Machine-learning estimates, not calculations

ML-predicted r2SCAN+rVV10 run on bcc Cr(111) grown on hexagonal Co(101̄0) finished: interfacial work of separation = 4.36 J m⁻²
ML-predicted r2SCAN+rVV10 run on cubic BaMoO₃(110) grown on monoclinic BiScO₃(010) (remark: this method failed a lab check: work of separation) finished: interfacial work of separation = 2.28 J m⁻²
ML-predicted r2SCAN+rVV10 run on orthorhombic TiSi(210) grown on tetragonal TaMoN(001) finished: interfacial work of separation = 1.58 J m⁻²
ML-predicted r2SCAN+rVV10 run on cubic BaNbO₃(111) grown on hexagonal NbN(101̄1) finished: interfacial work of separation = 2.73 J m⁻²
ML-predicted r2SCAN+rVV10 run on trigonal Ti₂O(101̄0) grown on trigonal HfSe₂(0001) (remark: this method failed a lab check: work of separation) finished: interfacial work of separation = 1.91 J m⁻²
ML-predicted r2SCAN+rVV10 run on Pm-3m ScPd3(110) on Pnma SnS(100) (remark: this method failed a lab check: work of separation) finished: interfacial work of separation = 1.85 J m⁻²
ML-predicted r2SCAN+rVV10 run on tetragonal PdHg(110) grown on γ′-Cu₃Al(001) finished: interfacial work of separation = 2.34 J m⁻²
ML-predicted r2SCAN+rVV10 run on fcc Al(100) grown on α-CdP₂(100) (remark: this method failed a lab check: work of separation) finished: interfacial work of separation = 0.86 J m⁻²
ML-predicted r2SCAN+rVV10 run on trigonal SrMg₂Sb₂(0001) grown on trigonal MgBr₂(0001) finished: interfacial work of separation = 0.24 J m⁻²
ML-predicted r2SCAN+rVV10 run on fcc Ni(100) grown on orthorhombic FeP₂(101) (remark: this method failed a lab check: work of separation) finished: interfacial work of separation = 3.98 J m⁻²
ML-predicted r2SCAN+rVV10 run on La(111) on a Si-terminated Mo₅Si₃(110) substrate (remark: this method has passed no lab check, and failed one on pairs that react) finished: interfacial work of separation = 2.72 J m⁻²
ML-predicted r2SCAN+rVV10 run on P6/mmm HfB2(11-20) on P63/mmc Ti2GaN(0001) finished: interfacial work of separation = 4.81 J m⁻²
ML-predicted r2SCAN+rVV10 run on P43212 ZnP2(001) on F-43m AlP(110) finished: interfacial work of separation = 0.64 J m⁻²
ML-predicted r2SCAN+rVV10 run on cubic Fe(100) grown on hexagonal TaB₂(0001) finished: interfacial work of separation = 5.02 J m⁻²
ML-predicted r2SCAN+rVV10 run on fluorite-type HgF₂(111) grown on trigonal BaMg₂P₂(0001) finished: interfacial work of separation = 1.8 J m⁻²
ML-predicted r2SCAN+rVV10 run on RuAl(110) on a MgO(001) substrate (remark: this method failed a lab check: a work of adhesion's change between two substrates) finished: interfacial work of separation = 0.95 J m⁻²